Approximate values from a learned model for possibly hypothetical materials.

| Crystal | Space group | System | Theory | E_f (unrelaxed) [eV] |
|---|---|---|---|---|
| tetragonal B2GaAs3 | I-4m2, #119 | V_Ga^{×}, Ga-rich chemical potentials | ML-r²SCAN+rVV10 | 3.84 |
| orthorhombic LaGe2 | Cmcm, #63 | V_La^{×}, La-rich chemical potentials | ML-r2SCAN | 4.75 |
| cubic Ni4Ca3Si4 | I-43m, #217 | V_Ca^{×}, Ca-rich chemical potentials | ML-r2SCAN | 2.80 |
| trigonal ScLa7B8O24 | P321, #150 | V_B^{×}, B-rich chemical potentials | ML-r2SCAN | 11.4 |
| tetragonal AlAgS2 | I-42d, #122 | V_Ag^{×}, Ag-rich chemical potentials | ML-r2SCAN | 1.46 |
| cubic Fe4WSc | F-43m, #216 | V_Fe^{×}, Fe-rich chemical potentials | ML-r2SCAN | 2.54 |
| orthorhombic CuBaO2 | Cmcm, #63 | V_Cu^{×}, Cu-rich chemical potentials | ML-r2SCAN | 2.86 |
| TaCrSi | Pnma | neutral Si vacancy, Si-rich | ML-r2SCAN | 3.92 |
| tetragonal BaSrAsF | P4/nmm, #129 | V_Ba^{×}, Ba-rich chemical potentials | ML-r2SCAN | 5.9 |
| Tb2Pd6Ge3 | P-62m | neutral Tb vacancy, Tb-rich | ML-r2SCAN | 4.13 |
| trigonal Y2TeS6 | P321, #150 | V_Y^{×}, Y-rich chemical potentials | ML-r2SCAN | 9.5 |
| monoclinic BiLa3O2 | C2/m, #12 | V_Bi^{×}, Bi-rich chemical potentials | ML-r2SCAN | 3.30 |
| Y10Mo8O3 | P6/mmm | neutral Y vacancy, Y-rich | ML-r2SCAN | 3.19 |
| orthorhombic SbO5P | P212121, #19 | V_P^{×}, P-rich chemical potentials | ML-r2SCAN | 15.5 |
| monoclinic Au3Sc2P4 | Cm, #8 | V_Au^{×}, Au-rich chemical potentials | ML-r2SCAN | 0.77 |
| monoclinic AlPO4 | P21/c, #14 | V_P^{×}, P-rich chemical potentials | ML-r2SCAN | 17.6 |